Surrogate-model predictions for real and hypothetical materials:

According to ML-r²SCAN with HSE06 band edges, interstitial O in AlNbO4 (C2/m) (in the growth that favours it most) (remark: further charges may be stable) has a formation energy (EF = Eg/2) of 2.59 eV.
According to ML-r²SCAN with HSE06 band edges, the point defect As_Ge in germanium (Fd-3m) (optimal growth conditions for forming the defect) (remark: further charges may be stable) has a formation energy (EF = Eg/2) of 0.43 eV.